Estimates, from a fitted model

For each compound: ML-estimated bandgap [eV]; ML-estimated characteristic Debye temperature [K]
Er8B2S15, 2.5, 289
Rb2Ge2S5, 3.0, 183
erbium gallium oxide ErGaO3, 4.9, 486
B1.4Al0.6O3, 7.6, 858
SrTm2Se4, 2.3, 230
strontium gallium tungsten selenide Sr2Ga4WSe10, 2.0, 209
Tb6SiO11, 5.5, 416
C14.25Cr0.75H20S, 2.8, 295
ytterbium molybdenum oxide Yb6Mo7O24, 0.80, 453
GeF0.02As1.98, 1.2, 245
Rb4CuSb2Cl12, 1.3, 165
Ga1.32As0.68Te0.15, 0.9, 262
CuBr0.7Cl0.3, 2.9, 164
Ga2H5C6N3, 3.5, 269
KBa11PSe2S12, 2.8, 219
aluminum gallium arsenide Al0.71Ga0.29As, 2.2, 370
V3Sc3Cr4Mo6S30, 0.71, 345
KDyErIn3S8, 2.1, 232
K2SiTe3, 1.8, 141
Na3MoI0.06Cl0.94O4, 4.6, 307
ZnIn2OS3, 2.6, 280
Ho0.4Tm1.6O3, 5.5, 390
silver cadmium indium selenide AgCd4In5Se12, 1.4, 177
Ga0.95Al0.05TaO4, 4.6, 509